Machine-learning estimates, not calculations

silicon, nearest-neighbour pair of Co at an interstitial site and P occupying one Si site | ML-estimated HSE06 (remark: shallow levels aren't counted) | energy of the +2/+1 transition below the conduction band bottom 0.54 eV
monoclinic HfO2, F on O's site next to interstitial Fe | ML-predicted HSE06 | reaction energy gain for F_O(+1) + Fe_i(-2) → F_O–Fe_i(-1) 1.05 eV
diamond-cubic Ge (Fd-3m), B-on-Ge substitution next to an extra Na atom between lattice sites | estimated HSE06 | complex binding energy with E_F at mid-gap 0.26 eV
3C-SiC, Lu atom at an interstitial site in charge state +3 | surrogate r2SCAN | migration barrier 2.86 eV
GeO2, mobile interstitial W carrying total charge +1, α-quartz | ML-estimated r2SCAN | kinetic barrier to long-range diffusion 1.35 eV
α-Al2O3, Hf_Al-S_O complex | estimated HSE06 | energy gain upon Hf_Al(+1) + S_O(+1) → Hf_Al–S_O(+2) -0.26 eV
wurtzite GaN, single Fe atom replacing Ga and the Sr-on-Ga substitution on neighbouring sites | estimated HSE06 (remark: shallow levels aren't counted) | E(0/-1) − E_VBM 0.92 eV
HfSiO4 (I41/amd), Sr on Si's site next to Ta on Si's site | ML-predicted HSE06 (remark: shallow levels aren't counted) | transition level above valence band (+2/+1) 0.68 eV
zinc-blende SiGe, V_Si-Co_i pair, an ordered alloy | ML-estimated HSE06 (remark: shallow levels aren't counted) | ε(0/-1) measured down from the conduction band edge 0.67 eV
α-quartz SiO2, Hf on Si's site next to Zn on Si's site | ML-HSE06 | Fermi-level-dependent binding energy at mid-gap 0.04 eV
monoclinic ZrO2, substitutional Si on the Zr site and the W-on-Zr substitution side by side | ML-estimated HSE06 | binding energy of the complex formed via Si_Zr(0) + W_Zr(+1) → Si_Zr–W_Zr(+1) 0.35 eV
cubic BN, In_B-O_i complex | surrogate HSE06 | binding energy of the 0 complex 0.09 eV
In2O3 (Ia-3), interstitial tantalum diffusion, bixbyite, charge +3 | surrogate r2SCAN | energy barrier for diffusion (excluding formation) 1.89 eV
molybdenite (MoS2) (P63/mmc), complex of Na at an interstitial site and one Cl atom in place of a host S atom at nearest-neighbour separation | ML-estimated HSE06 | binding energy (positive if they attract) (Cl_S(+1) + Na_i(+1) → Cl_S–Na_i(+2)) -0.39 eV
β-Ga2O3, complex of P replacing a Ga atom and an O interstitial | ML-HSE06 | charge-conserving binding energy for P_Ga(+2) + O_i(0) → P_Ga–O_i(+2) 0.29 eV
zinc-blende InP, Fe_In-P_i pair | ML-estimated HSE06 | binding energy (positive if they attract) (between neutral defects) 1.61 eV